Task: estimate the ML-r²SCAN and HSE06 result for triclinic La2Eu3Cu3Te3F9 (P-1).
Answer: optical dielectric constant 5.03

Task: estimate the ML-r2SCAN meta-GGA result for trigonal Ca9As2Se6(2-1-12) surface (P-31m).
Answer: ionization energy 3.88 eV

Q: What does ML-r²SCAN+rVV10 with HSE06 band edges give for 1L-h-BN contacted by Ta(111) (remark: this method failed a lab check)?
A: The Ec − EF at the interface is 1.46 eV.

Q: What does ML-r2SCAN meta-GGA give for orthorhombic Gd3Zn11 (Immm)?
A: The Drude plasma energy ħΩ_p is 3.56 eV.

Task: estimate the ML model of the study of adsorption in HSE06 (starting from r²SCAN's structures) result for trigonal CdSn2As(0001) surface (P-3m1).
Answer: HSE06 adsorption energy of H 0.47 eV

Task: estimate the ML-r2SCAN meta-GGA result for orthorhombic Ac2ClF5 (Immm).
Answer: hole effective mass mp* 3.8 m_0

Q: What does ML-r²SCAN+rVV10 give for rhombohedral PdAs2O7 (R-3c)?
A: The bulk modulus K is 75 GPa.

Task: estimate the ML model of a dielectric-dependent hybrid + spin-orbit coupling result for the CaZrO3/SrSnO3 heterojunction, strained to LaAl0.75Y0.25O3 (001) (remark: this method failed a lab check).
Answer: conduction band discontinuity ΔEc (positive if higher in SrSnO3) -1.80 eV